compound  space group  functional  estimated band gap [eV]
Ca₃Ce₂ZrP₆  C2/m  ML-G0W0 with spin-orbit coupling  0.91
AgGdNi₆Ga₈B₈O₃₂  P1  ML-hybrid DFT (HSE06)  4.11
Ba₃Cr₂CuSiWO₁₂  P2₁  ML-hybrid DFT (HSE06)  3.08
AlB₂P₂N  P3m1  ML-hybrid DFT (HSE06)  1.35
Lu2MgTiO6  P21/c  ML-hybrid DFT (HSE06)  5.04
Sr₂SnGeSe₄  P2/m  ML-hybrid DFT (HSE06)  1.71
ScTeI₇  C2/m  ML-GW (G0W0 from r2SCAN)  2.70
Na₂Au₂SeS  P31m  ML-hybrid DFT (HSE06)  2.13